ML estimates for real and hypothetical materials.

| Formula | Symmetry | Method | Conduction-band effective mass [m_e] |
|---|---|---|---|
| K8Hf3CuBr5Cl18 | Cmc21 | ML-r2SCAN+rVV10 | 7.5 |
| Ca2BrClF2 | P4mm | ML-r2SCAN+rVV10 | 0.65 |
| K11PaVIn2Mo8O37 | P-1 | ML-r²SCAN | 21.2 |
| SrTi(SbO4)2 | P-3 | ML-r²SCAN | 1.31 |
| Na5CuO2Po | I-42m | ML-r²SCAN | 0.49 |
| Li10PbSi2S10 | C2/m | ML-r²SCAN | 0.82 |
| Y3Ag3TiSe8 | R-3m | ML-r2SCAN+rVV10 | 2.19 |
| LaMgAlGa2S6 | I4/m | ML-r2SCAN+rVV10 | 0.73 |
| Cs2SrCaSb2 | P4/nmm | ML-r2SCAN+rVV10 | 0.45 |
| CuNiO2 | C2/m | ML-r2SCAN+U | 2.31 |
| Rb3Ni2PaO6 | C2/m | ML-r2SCAN+U | 15.1 |
| Ga6W11Te5Se6S17 | P3 | ML-r2SCAN+rVV10 | 0.48 |
| CsCaAlH6 | P2/c | ML-r²SCAN | 0.54 |
| Rb8Na2GeF14 | P2/c | ML-r²SCAN | 0.63 |
| C4H12O10Sr | P-1 | ML-r2SCAN+rVV10 | 7.4 |
| C14H8Br2N2O2Re | P-1 | ML-r2SCAN+rVV10 | 7.5 |